crystal  space group  functional  formation energy [eV atom⁻¹]
ordered BaAlSi0.125Sn0.875  No. 160  ML-DFT (r2SCAN)  -0.52
CoAsIn2  I4/mmm  ML-DFT (r2SCAN)  0.03
YIn11Mo12O48  No. 65  ML-r²SCAN+U  -2.06
Y2Pd2Al  Cmmm  ML-DFT (r2SCAN)  -0.83
Li3Zn2Be8B3O16  No. 7  ML-DFT (r2SCAN)  -2.64
Y3Cr9Si8  No. 123  ML-DFT (r2SCAN)  -0.40
Fe5GaB2  I4/mcm  ML-DFT (r2SCAN)  -0.16
Au2Cd3  No. 63  ML-DFT (r2SCAN)  -0.18